ML estimates for real and hypothetical materials.

non-crystalline zirconium germanium yttrium lanthanum oxide (Zr<sub>0.42</sub>Ge<sub>0.42</sub>Y<sub>0.08</sub>La<sub>0.08</sub>O<sub>1.92</sub>) was studied in ML-r2SCAN with HSE06's shift (remark: a learned potential made the glass; this method failed a lab check), where its estimated Tauc bandgap E<sub>g</sub> equals 5.20 eV.

amorphous Hf78Zr22 oxynitride with 16% N was studied in ML-r2SCAN with HSE06's shift (remark: a learned potential made the glass; this method failed a lab check), where its estimated Tauc bandgap E<sub>g</sub> equals 3.95 eV.

non-crystalline aluminum hafnium scandium oxide (Al<sub>0.45</sub>Hf<sub>0.45</sub>Sc<sub>0.1</sub>O<sub>1.725</sub>) was studied in ML-r2SCAN with HSE06's shift (remark: a learned potential made the glass; this method failed a lab check), where its estimated Tauc bandgap E<sub>g</sub> equals 5.72 eV.

Within ML-r2SCAN with HSE06's shift, non-crystalline hafnium scandium boron oxide (Hf<sub>0.41</sub>Sc<sub>0.32</sub>B<sub>0.27</sub>O<sub>1.705</sub>) (remark: a learned potential made the glass; this method failed a lab check) is found to have an estimated Tauc bandgap E<sub>g</sub> of 5.63 eV.